Machine-learning estimates for known or invented materials (not calculations)

a V8MnGa(131) slab (Cmmm, #65) was studied in ML-DFT-r2SCAN, where its work function φ equals 4.7 eV.
KGaTe2 (I-42d, #122) was studied in ML-r2SCANh (remark: without LO-TO splitting), where its highest phonon wavenumber at q = 0 (without LO–TO splitting) equals 218 cm⁻¹.
Within ML-DFT-HSE06, an ordered MgTe0.2Se0.8(001) slab (I-4m2, #119) (from the bulk band edges) is found to have an ionization potential (IP) of 7.1 eV.
Ca3Y3Si4 (Amm2, #38) was studied in ML-DFT-r2SCAN, where its bulk resistivity at room temperature equals 112 μΩ cm.
orthorhombic FeAl6(111)/cubic YN(100) was studied in ML-r2SCAN+rVV10 (remark: this method failed a lab check), where its interfacial work of separation equals 1.8 J m-2.
the junction between In0.5625Ga0.4375As0.0625Sb0.9375 and In0.0625Al0.9375Sb, (001) orientation, at the in-plane lattice constant of InP was studied in ML-HSE06 + SOC (remark: this method failed a lab check), where its valence band lineup (In0.5625Ga0.4375As0.0625Sb0.9375 measured from In0.0625Al0.9375Sb) equals 0.5 eV.
Within ML-r2SCAN+rVV10 with HSE06 band edges, tetragonal LaCuOS(001)/cubic ZnS(110) is found to have a valence band lineup (LaCuOS measured from ZnS) of 1.4 eV.
Within ML-r2SCAN with HSE06's shift, ZrO2–Nb2O5–ZnO glass (67.1 mol% ZrO2, 29 mol% Nb2O5, 3.9 mol% ZnO) (remark: a learned potential made the glass; this method failed a lab check) is found to have an estimated band gap energy by the Tauc method of 4.3 eV.